None of the values below was calculated or measured; each is a machine-learned estimate of what the named method would yield. Some random noise has been added.

For Te on the Si sublattice at the junction of NiGa and SiGe (100) (remark: an idealized interface), the bulk-to-interface transfer energy (dopant energy at the best interface site minus that in the semiconductor) at the ML-r²SCAN level of theory is -1.80 eV.
ML-r²SCAN predicts the best-site segregation energy (interface minus semiconductor interior) for an interface between Ca5Si3 and germanium (111) containing an interstitial Nb atom (remark: an idealized interface) to be -1.19 eV.
Note on the Zn interstitial at an interface site in the Y5Ge3/silicon (111) stack (remark: an idealized interface): interface segregation energy (lowest-energy interface site minus semiconductor bulk site) with ML-r²SCAN is -2.17 eV.
We report the ML-r²SCAN segregation energy for the Nb_i defect at the interface between chromium and SiGe (100) (remark: an idealized interface) as -2.4 eV.
ML-r²SCAN | substitutional Se placed at the platinum monogermanide-on-silicon (100) interface (remark: an idealized interface) | dopant segregation energy (positive if the dopant prefers the semiconductor interior to every interface site) | about -1.8 eV
The entry for the Li_i defect placed at the niobium digermanide-on-silicon (111) interface (remark: an idealized interface) records the ML-r²SCAN best-site segregation energy (interface minus semiconductor interior) as -0.84 eV.
ML-r²SCAN minimum segregation energy (interface minus semiconductor interior, at the most favourable site) for Ge on a host lattice site at the boundary between silicon (100) and a film of tantalum trialuminide (relaxed from COD 4312726) (remark: an idealized interface): about -0.2 eV.
Going by ML-r²SCAN, the dopant segregation energy (best interface site relative to the semiconductor interior, negative if the interface is preferred) for the tungsten/SiGe (110) heterointerface hosting In on the Si sublattice (remark: an idealized interface) should be about -0.6 eV.
